{"formula": "a-Al0.8Ge0.2O1.6 on top of In2AsP", "xc": "ML-r2SCAN with hybrid band edges", "remark": "a learned potential made the glass; this method failed a lab check", "conduction band step from In2AsP to Al0.8Ge0.2O1.6 [eV]": 2.7}
{"formula": "a-Ta0.6Si0.4O2.3 on top of AlGaAs2", "xc": "ML-r2SCAN with hybrid band edges", "remark": "a learned potential made the glass; this method failed a lab check", "conduction band step from AlGaAs2 to Ta0.6Si0.4O2.3 [eV]": 0.6}
{"formula": "a-ErYO3 on top of ML WSe2", "xc": "ML-r2SCAN with hybrid band edges", "remark": "a learned potential made the glass; this method failed a lab check; 4f levels left out", "conduction band step from WSe2 to ErYO3 [eV]": 2.6}
{"formula": "amorphous ErYO3 on monolayer WS2", "xc": "ML-r2SCAN with hybrid band edges", "remark": "a learned potential made the glass; this method failed a lab check; 4f levels left out", "conduction band step from WS2 to ErYO3 [eV]": 3.0}
{"formula": "a-Dy0.9Er0.1O1.5 on top of InAs", "xc": "ML-r2SCAN with hybrid band edges", "remark": "a learned potential made the glass; this method failed a lab check; 4f levels left out", "conduction band step from InAs to Dy0.9Er0.1O1.5 [eV]": 3.0}
{"formula": "a-Nb0.6Hf0.4O2.3 on top of Si", "xc": "ML-r2SCAN with hybrid band edges", "remark": "a learned potential made the glass; this method failed a lab check", "conduction band step from Si to Nb0.6Hf0.4O2.3 [eV]": 0.4}
{"formula": "a-Mg0.8La0.2O1.1 on top of Si", "xc": "ML-r2SCAN with hybrid band edges", "remark": "a learned potential made the glass; this method failed a lab check", "conduction band step from Si to Mg0.8La0.2O1.1 [eV]": 1.6}
{"formula": "a-Al0.9Hf0.1O1.13N0.28 on top of InGaSb2", "xc": "ML-r2SCAN with hybrid band edges", "remark": "a learned potential made the glass; this method failed a lab check", "conduction band step from InGaSb2 to Al0.9Hf0.1O1.13N0.28 [eV]": 2.8}
{"formula": "a-BaSiO3 on top of ML MoSe2", "xc": "ML-r2SCAN with hybrid band edges", "remark": "a learned potential made the glass; this method failed a lab check", "conduction band step from MoSe2 to BaSiO3 [eV]": 3.1}
{"formula": "a-In0.7Ga0.3O1.5 on top of GaN", "xc": "ML-r2SCAN with hybrid band edges", "remark": "a learned potential made the glass; this method failed a lab check", "conduction band step from GaN to In0.7Ga0.3O1.5 [eV]": -1.3}
{"formula": "a-Sr0.9Ta0.1O1.15 on top of 4H-SiC", "xc": "ML-r2SCAN with hybrid band edges", "remark": "a learned potential made the glass; this method failed a lab check", "conduction band step from 4H-SiC to Sr0.9Ta0.1O1.15 [eV]": -0.6}
{"formula": "a-HfO1.71P0.19 on top of 4H-SiC", "xc": "ML-r2SCAN with hybrid band edges", "remark": "a learned potential made the glass; this method failed a lab check", "conduction band step from 4H-SiC to Hf1O1.71P0.19 [eV]": 0.9}
{"formula": "a-Ge0.9Ta0.1O1.25N0.53 on top of GaN", "xc": "ML-r2SCAN with hybrid band edges", "remark": "a learned potential made the glass; this method failed a lab check", "conduction band step from GaN to Ge0.9Ta0.1O1.25N0.53 [eV]": 0.8}
{"formula": "a-ErRhO3 on top of GaN", "xc": "ML-r2SCAN with hybrid band edges", "remark": "a learned potential made the glass; this method failed a lab check; 4f levels left out", "conduction band step from GaN to ErRhO3 [eV]": 0.7}
{"formula": "a-Zr0.7Y0.3O1.85 on top of GaN", "xc": "ML-r2SCAN with hybrid band edges", "remark": "a learned potential made the glass; this method failed a lab check", "conduction band step from GaN to Zr0.7Y0.3O1.85 [eV]": 1.4}
{"formula": "a-B0.7Hf0.3O1.65 on top of GaN", "xc": "ML-r2SCAN with hybrid band edges", "remark": "a learned potential made the glass; this method failed a lab check", "conduction band step from GaN to B0.7Hf0.3O1.65 [eV]": 3.4}
{"formula": "a-PrYO3 on top of InGaP2", "xc": "ML-r2SCAN with hybrid band edges", "remark": "a learned potential made the glass; this method failed a lab check; 4f levels left out", "conduction band step from InGaP2 to PrYO3 [eV]": 1.7}
{"formula": "amorphous Hf0.7In0.3O1.85 on Ge", "xc": "ML-r2SCAN with hybrid band edges", "remark": "a learned potential made the glass; this method failed a lab check", "conduction band step from Ge to Hf0.7In0.3O1.85 [eV]": 1.5}
{"formula": "amorphous Ta0.7La0.3O1.89N0.21 on GaP", "xc": "ML-r2SCAN with hybrid band edges", "remark": "a learned potential made the glass; this method failed a lab check", "conduction band step from GaP to Ta0.7La0.3O1.89N0.21 [eV]": 0.8}
{"formula": "a-Ti0.7P0.3O1.31N0.56 on top of 4H-SiC", "xc": "ML-r2SCAN with hybrid band edges", "remark": "a learned potential made the glass; this method failed a lab check", "conduction band step from 4H-SiC to Ti0.7P0.3O1.31N0.56 [eV]": -0.1}
{"formula": "a-Ge0.9Hf0.1O2 on top of 4H-SiC", "xc": "ML-r2SCAN with hybrid band edges", "remark": "a learned potential made the glass; this method failed a lab check", "conduction band step from 4H-SiC to Ge0.9Hf0.1O2 [eV]": 0.2}
{"formula": "amorphous Ca0.9Si0.1O1.1 on InP", "xc": "ML-r2SCAN with hybrid band edges", "remark": "a learned potential made the glass; this method failed a lab check", "conduction band step from InP to Ca0.9Si0.1O1.1 [eV]": 2.3}
{"formula": "a-Nd2O3 on top of ML WSe2", "xc": "ML-r2SCAN with hybrid band edges", "remark": "a learned potential made the glass; this method failed a lab check; 4f levels left out", "conduction band step from WSe2 to Nd2O3 [eV]": 2.7}
{"formula": "amorphous Mg0.8Sc0.2O1.9 on GaN", "xc": "ML-r2SCAN with hybrid band edges", "remark": "a learned potential made the glass; this method failed a lab check", "conduction band step from GaN to Mg0.8Sc0.2O1.9 [eV]": 1.9}
{"formula": "a-Al0.8Zr0.2S1.37N0.15 on top of GaN", "xc": "ML-r2SCAN with hybrid band edges", "remark": "a learned potential made the glass; this method failed a lab check", "conduction band step from GaN to Al0.8Zr0.2S1.37N0.15 [eV]": 1.4}
{"formula": "a-Tb0.9Ta0.1O1.6 on top of ML MoSe2", "xc": "ML-r2SCAN with hybrid band edges", "remark": "a learned potential made the glass; this method failed a lab check; 4f levels left out", "conduction band step from MoSe2 to Tb0.9Ta0.1O1.6 [eV]": 2.9}
{"formula": "a-Dy0.9In0.1O1.5 on top of Ge", "xc": "ML-r2SCAN with hybrid band edges", "remark": "a learned potential made the glass; this method failed a lab check; 4f levels left out", "conduction band step from Ge to Dy0.9In0.1O1.5 [eV]": 2.0}
{"formula": "amorphous Ta0.6Ge0.4O1.67N0.42 on GaN", "xc": "ML-r2SCAN with hybrid band edges", "remark": "a learned potential made the glass; this method failed a lab check", "conduction band step from GaN to Ta0.6Ge0.4O1.67N0.42 [eV]": 1.1}
{"formula": "amorphous Sm0.7Zr0.3O1.65 on 4H-SiC", "xc": "ML-r2SCAN with hybrid band edges", "remark": "a learned potential made the glass; this method failed a lab check; 4f levels left out", "conduction band step from 4H-SiC to Sm0.7Zr0.3O1.65 [eV]": 0.0}
{"formula": "a-Ga2Zr2O7 on top of ML MoS2", "xc": "ML-r2SCAN with hybrid band edges", "remark": "a learned potential made the glass; this method failed a lab check", "conduction band step from MoS2 to Ga2Zr2O7 [eV]": 1.5}
{"formula": "a-Al0.8Ho0.2O1.5 on top of GaSb", "xc": "ML-r2SCAN with hybrid band edges", "remark": "a learned potential made the glass; this method failed a lab check; 4f levels left out", "conduction band step from GaSb to Al0.8Ho0.2O1.5 [eV]": 2.4}
{"formula": "a-ErHoO3 on top of GaN", "xc": "ML-r2SCAN with hybrid band edges", "remark": "a learned potential made the glass; this method failed a lab check; 4f levels left out", "conduction band step from GaN to ErHoO3 [eV]": 1.3}